At the ML-r²SCAN+rVV10 level, C7H16B9N (Cc) shows a hydrostatic bulk modulus of 16 GPa.
According to ML-DFT (r2SCAN), Fe$_2$CuNi$_3$Pd$_6$ (Pmm2) has a rms Fermi velocity of 4.5 ×10⁵ m/s.